Estimated by a model fitted to DFT

monoclinic HfO2, F interstitial adjacent to Mo on the Hf sublattice / estimated HSE06 / binding energy (positive if they attract) (Fermi level at mid-gap): 0.37 eV